Surrogate-model predictions

## Pnna GeAsSe(001) on Pm-3m RbCaF3(100)
surrogate r2SCAN+rVV10 results
work of separation: 0.27 J/m²

## tetragonal Fe2B (101)/tetragonal Sn (101) interface
surrogate r2SCAN+rVV10 results
work of separation: 2.56 J/m²